Ir3AuSe7O2 (111) surface [C2] by ML-r2SCAN meta-GGA → oxygen adsorption energy calculated with the r²SCAN functional 1.3 eV
Cu3Ir3S8 (0001) surface [R-3m] by ML-r2SCAN meta-GGA → oxygen adsorption energy calculated with the r²SCAN functional 1.4 eV
V2Al3C (11-20) surface [P63/mmc] by ML-r2SCAN meta-GGA → hydrogen adsorption energy calculated with the r²SCAN functional -0.6 eV
Cr2PtN (110) surface [Pmmn] by an ML model of the study of adsorption in HSE06 (starting from r2SCAN's structures) → adsorption energy E_ads of OH calculated with the HSE06 hybrid functional -0.9 eV
HoRu2P2 (001) surface [I4/mmm] by an ML model of the study of adsorption in HSE06 (starting from r2SCAN's structures) → E_ad of H using HSE06 -0.3 eV
Y2Ru2Au (010) surface [Cmmm] by an ML model of the study of adsorption in HSE06 (starting from r2SCAN's structures) → E_ad of H using HSE06 -0.9 eV
La3Li (110) surface [Pm-3m] by ML-RPBE → CH3 adsorption energy using the revised PBE functional of Hammer, Hansen and Nørskov 0.3 eV
Tb2NCl3 (021) surface [Pbcn] by an ML model of the study of adsorption in HSE06 (starting from r2SCAN+rVV10's structures) → E_ad of H using HSE06 1.4 eV